A fitted model's guesses for real and hypothetical materials (not first-principles results).

[ML-r²SCAN+rVV10 with HSE06 band edges] Fm-3m NaF(100) on P3121 BeF2(10-11): valence band discontinuity ΔEv (positive if higher in NaF) = 2.55 eV
[ML-r²SCAN+rVV10 with HSE06 band edges] cubic KZnF3(110)/cubic SrSe(100) interface: valence band discontinuity ΔEv (positive if higher in KZnF3) = -3.89 eV
[ML-r²SCAN+rVV10 with HSE06 band edges] trigonal AgScSe2(10-12)/cubic Na2Se(111) interface: valence band discontinuity ΔEv (positive if higher in AgScSe2) = 0.81 eV
[ML-r²SCAN+rVV10 with HSE06 band edges] tetragonal La2Pd2O5(110)/tetragonal CuInSe2(101) interface: valence band discontinuity ΔEv (positive if higher in La2Pd2O5) = -0.83 eV